| Compound | Symmetry | Method | Conduction-band effective mass [m_e] |
|---|---|---|---|
| hexagonal BrHoLiO3Y | P-6m2 | ML-r²SCAN | 0.63 |
| tetragonal CuGe2InP4 | I-4 | ML-r2SCAN+rVV10 | 0.217 |
| orthorhombic CaCo2Mn2O8 | Imm2 | ML-r2SCAN+U | 2.20 |
| Rb14CaMn8Cd7F46 | Fm-3m | ML-r2SCAN+U | 0.51 |
| rhombohedral MnO6SSr2 | R3c | ML-r2SCAN+U | 0.54 |
| tetragonal CaLi2SiTe4 | I-42m | ML-r2SCAN+rVV10 | 0.41 |
| Sr2Bi4Ti5O18 | Aea2 | ML-r2SCAN+rVV10 | 1.02 |
| tetragonal Be2MgO4Zn | I4/m | ML-r2SCAN, without spin-orbit coupling, over all directions | 0.45 |
| ZrTeO4 | I41/a | ML-r²SCAN | 0.97 |
| AuInS2 | P3212 | ML-r²SCAN | 0.41 |
| rhombohedral NdSe2Tl | R-3m | ML-r²SCAN | 0.82 |
| rhombohedral SbTbTe3 | R3m | ML-r2SCAN+rVV10 | 0.51 |
| Cu2MgMn3O8 | P4332 | ML-r2SCAN+U | 1.43 |
| monoclinic H32N2O13S26 | C2 | ML-r2SCAN+rVV10 | 7.1 |
| triclinic BrF2H13N2Si13 | P-1 | ML-r2SCAN+rVV10 | 2.04 |
| tetragonal Gd2Mg3O5Te | P4/mmm | ML-r²SCAN | 1.10 |
| orthorhombic CuO5Sn2 | Cmce | ML-HSE06 with spin-orbit coupling where it matters, over all directions | 0.66 |
| NdSc2Ta3Ti3O18 | C2/m | ML-r²SCAN | 2.07 |
| trigonal CaCl6KSc | P-31c | ML-r2SCAN+rVV10 | 26.5 |
| triclinic FH12N5O3S12 | P1 | ML-r2SCAN+rVV10 | 4.9 |
| YBrF2 | R-3m | ML-r2SCAN+rVV10 | 1.28 |
| In2Ga3O6(AsO4) | P-3 | ML-r2SCAN+rVV10 | 0.28 |
| tetragonal Cd3O7Sn2 | P42/ncm | ML-r²SCAN | 0.187 |
| rhombohedral F6NOP | R3 | ML-r2SCAN+rVV10 | 18.3 |
| orthorhombic AcCl2H2IK | P212121 | ML-r2SCAN+rVV10 | 2.57 |
| monoclinic K2Se4SnSr | C2 | ML-r2SCAN+rVV10 | 0.48 |
| triclinic CsHfPS5 | P-1 | ML-r2SCAN+rVV10 | 1.51 |
| Ba2HIO6 | Cm | ML-r²SCAN | 0.65 |
| TcNbSbO6 | P42nm | ML-r²SCAN | 2.72 |
| orthorhombic Fe3O12S3Sr | Imma | ML-r2SCAN+U | 15.3 |
| orthorhombic Ge3O24Sb2Sc2SiV4 | Pmn21 | ML-r2SCAN+rVV10 | 8.9 |
| Ba2SiO4 | Pnma | ML-r²SCAN | 0.74 |